ML-r2SCAN meta-GGA gives ZrMn4Al8 (space group I4/mmm) a magnetic moment of 0.062 μ_B/atom.

ML-r2SCAN meta-GGA predicts that Pt2ZrSn (space group Fm-3m, cubic) has an ε″ (interband, 5 eV) of 13.2.

ML-r2SCAN meta-GGA predicts that Cu2Pt2Au3 (space group Cmmm, orthorhombic) has an unscreened plasma energy of the conduction electrons of 6.37 eV.

ML-r2SCAN shifted to the HSE06 gap gives InBi4F13 (space group I-4, tetragonal) a birefringence in the long-wavelength limit of 0.0101.

ML-r2SCAN meta-GGA predicts that ScMn8Cu4Ge3Mo2 (space group R-3m) has a reflectivity for light of wavelength 650 nm of 54.6 %.

ML-r2SCAN+rVV10 predicts that SiAsTe3 (space group P21/m, monoclinic) has a vibrational free energy F_vib at T = 298 K of -50 meV per atom.

ML-r2SCAN meta-GGA gives UIr2Si2 (space group P4/nmm, tetragonal) an A^U of 0.092.

ML-r2SCAN+rVV10 gives Te10Pd9O6 (space group I4132, cubic) an ε″ (interband, 5 eV) of 5.18.

ML-r2SCAN+rVV10 predicts that Sr2CaAs2 (space group P-3m1, trigonal) has a predicted energy gap including spin-orbit interaction of 0.88 eV.

ML-r2SCAN meta-GGA predicts that Ba3Pt3Zn (space group P63/mmc) has a width of the energy range where the principal components of Re ε differ in sign of 0.000 eV.

ML-r2SCAN+rVV10 shifted to the HSE06 gap gives Ge6AsF15 (space group R-3) a refractive-index anisotropy at 589 nm of 0.0201.

ML-HSE06 hybrid DFT predicts that BeSnS3 (space group I-42d) has a predicted direct gap E_g^dir of 2.48 eV.

ML-r2SCAN meta-GGA gives VWRhAu (space group Pmmm, orthorhombic) (remark: probably metallic, and in good metals electrons carry most of the heat) a minimum phonon thermal conductivity of 0.98 W m-1 K-1.

ML-r2SCAN+rVV10 shifted to the HSE06 gap predicts that ordered Rb0.4Li0.6Br (space group C2/m, monoclinic) has a linear absorption coefficient (direct transitions, 589 nm) of 0.0 per μm.

ML-r2SCAN meta-GGA predicts that Ba4(HF2)(PF6)3F4 (space group P-1, triclinic) has an effective hole mass for density of states calculations of 15.8 m0.

ML-HSE06 hybrid DFT predicts that Ir at the Zn position in ordered Cd0.5Zn0.5Se (space group Pmn21, orthorhombic) (remark: further charges may be stable) has a donor ionization energy (0/1+) of 1.10 eV.

ML-r2SCAN+rVV10 gives CsRaCl3 (space group Pnma, orthorhombic) a vibrational free energy F_vib at T = 200 K of -27.0 meV per atom.

ML-r2SCAN meta-GGA predicts that a neutral Gd vacancy defect in GdNbO4 (space group P2/c, monoclinic) (Gd-rich chemical potentials) has a defect formation energy (no ionic relaxation) of 17.0 eV.

ML-r2SCAN meta-GGA predicts that UB12H12 (space group P31c, trigonal) has a CB1–CB2 separation of 0.02 eV.

ML-r2SCAN+rVV10 shifted to the HSE06 gap gives C18H6F10 (space group P-1) a static index of refraction (electronic only) of 1.79.

ML-r2SCAN meta-GGA gives Pt2MnIn (space group Fm-3m, cubic) a resistivity–mean free path product (ρλ) of 9.1 ×10⁻¹⁶ Ω m².

ML-HSE06 + spin-orbit coupling predicts that Ga0.875Al0.125As/Ga0.625In0.375As grown on AlAs0.9375P0.0625(001) has a predicted band gap of In0.375Ga0.625As of 0.80 eV.

ML-r2SCAN meta-GGA predicts that Ga7Sn8OsF40 (space group P-1, triclinic) has a predicted lowest direct bandgap including spin-orbit interaction of 1.24 eV.

ML-r2SCAN+rVV10 gives BaTeS (space group C2, monoclinic) an energy of cohesion of 4.12 eV atom⁻¹.

ML-r2SCAN+rVV10 and r2SCAN predicts that MgMoBr3 (space group Pnma, orthorhombic) has an electron polaron coupling constant α of 2.98.

ML-r2SCAN+rVV10 gives Ba5Ge2N4 (space group Cmce, orthorhombic) a figure of merit ρλ along the optimal transport axis of 42.5 ×10⁻¹⁶ Ω m².

ML-r2SCAN+U predicts that Ba2CaCu2MoO8 (space group P4/mmm, tetragonal) has a charge-current spin polarization P_j of 15 %.

ML-r2SCAN+rVV10 gives Sb2Ge3O9 (space group Cmmm, orthorhombic) (evaluated at temperature T = 300 K) a median relaxation time τ of the heat carriers of 8.2 ps.

ML-r2SCAN+rVV10 shifted to the HSE06 gap gives Li2Ca(GeO3)2 (space group R-3, rhombohedral) a predicted absorption onset relative to the band gap of 0.175 eV.

ML-r2SCAN meta-GGA predicts that Y2CoAl (space group P4/mmm, tetragonal) has a Fermi-level spin polarization magnitude of 1.2 %.

ML-r2SCAN meta-GGA gives Co8Pd8RhW (space group Cmcm) a maximum local moment m_max of 2.16 μ_B.

ML-r2SCAN meta-GGA gives Ga2Al2SnO8 (space group C2/m, monoclinic) (evaluated at temperature T = 300 K) a tunnelling contribution as a percentage of thermal conductivity of 1.9.